Predictions of a model fitted to DFT for possibly hypothetical materials:

Calculations on amorphous La50Al46Sc4 oxynitride with 6% N with ML-r2SCAN (remark: a learned potential made the glass) yield an estimated gap with tail states of 3.46 eV.
Calculations on the AlAuMg (101̄0) surface [P6̄2m, No. 189] with ML-r2SCAN yield a work function of 3.95 eV.